Properties predicted by machine learning (not calculations):

With ML-DFT (r2SCAN), we obtain for MgLu2ZnO5 (space group Pnma, #62) a stiffness coefficient c33 of 224 GPa.
Calculations on Hg3BeTe4 (space group Pmn21, #31) with ML-r2SCAN+rVV10 yield a stiffness coefficient c33 of 76 GPa.
With ML-DFT (r2SCAN), we obtain for Ti6Rh5Pt (space group Immm) a stiffness coefficient c33 of 287 GPa.
With ML-r2SCAN+U and HSE06, we obtain for Li2MnGeO4 (space group Pmn21) a stiffness coefficient c33 of 145 GPa.